Estimated by a model fitted to DFT

1. rocksalt MgO, diffusion of the Mn<sub>Mg</sub>-v<sub>Mg</sub> complex, neutral: ML-predicted r²SCAN migration barrier 2.76 eV